Machine-learning estimates, not calculations

formula  method  remark  result
film of hexagonal Ti$_2$AlC (0001) on cubic AgI (111)B  ML-r2SCAN+rVV10  this method failed a lab check: work of separation  work of separation (WoS) 2.6 J m-2
film of cubic RbH (100) on monoclinic In$_2$Ge$_2$O$_7$ (010)  ML-r2SCAN+rVV10  -  work of separation (WoS) 1.5 J m-2
film of cubic ZrN (100) on cubic MgAu (111)  ML-r2SCAN+rVV10  -  work of separation (WoS) 1.6 J m-2
film of cubic Au (111) on SiO$_2$ (100) (P4$_1$2$_1$2)  ML-r2SCAN+rVV10  this method failed a lab check: work of separation  work of separation (WoS) 1.5 J m-2
film of tetragonal Zr$_2$Si (001) on rhombohedral NiS (02-21)  ML-r2SCAN+rVV10  -  work of separation (WoS) 4.2 J m-2
film of monoclinic LuNbO$_4$ (110) on cubic LiCl (100)  ML-r2SCAN+rVV10  -  work of separation (WoS) 0.7 J m-2
I4/mmm TiAl3(112) on Cmcm NbB(010)  ML-r2SCAN+rVV10  -  work of separation (WoS) 4 J m-2
film of cubic YH$_2$ (111) on trigonal HfS$_2$ (0001)  ML-r2SCAN+rVV10  this method failed a lab check: work of separation  work of separation (WoS) 1.5 J m-2
film of tetragonal MoO$_2$ (101) on cubic HoHg (110)  ML-r2SCAN+rVV10  -  work of separation (WoS) 3 J m-2
film of cubic Pr$_2$O$_3$ (110) on cubic Cu$_3$TaSe$_4$ (110)  ML-r2SCAN+rVV10  -  work of separation (WoS) 1.1 J m-2
Nb$_2$O$_5$ (110)–Al$_3$Sc (111) interface  ML-r2SCAN+rVV10  this method failed a lab check: a work of adhesion's change between two substrates  interfacial cleavage energy 1.6 J m-2
film of cubic Mo (100) on SnSe (111) (Cmcm)  ML-r2SCAN+rVV10  this method failed a lab check: work of separation  work of separation (WoS) 3.1 J m-2
film of monoclinic MoO$_2$ (010) on cubic TaC (100)  ML-r2SCAN+rVV10  -  work of separation (WoS) 1.3 J m-2
P6/mmm SrPd5(0001) on P63/m PrBr3(11-20)  ML-r2SCAN+rVV10  this method failed a lab check: work of separation  work of separation (WoS) 0.7 J m-2
film of tetragonal MoSi$_2$ (101) on hexagonal YCu$_5$ (11-21)  ML-r2SCAN+rVV10  -  work of separation (WoS) 3.3 J m-2
film of tetragonal AgYTe$_2$ (001) on orthorhombic Y$_3$TaO$_7$ (010)  ML-r2SCAN+rVV10  -  work of separation (WoS) 1.2 J m-2